At the ML-r²SCAN+rVV10 level, amorphous Hf53La38Zr9 oxynitride with 12% N (remark: a learned potential made the glass) shows an elastic modulus (E) of 113 GPa.
At the ML-r²SCAN+rVV10 level, orthorhombic HgZnGe<sub>2</sub>P<sub>4</sub> [Cmm2] (temperature: 300) shows an isotope-pure κ<sub>ph</sub> at T = 300 K, averaged over directions (BTE, r2SCAN) of 9.1 W/(m·K).